Machine-learning estimates, not calculations

surrogate HSE06 run on monoclinic HfO2, Mn interstitial beside a K interstitial finished: complex binding energy with E_F at the host's own trapped hole's level = -1.21 eV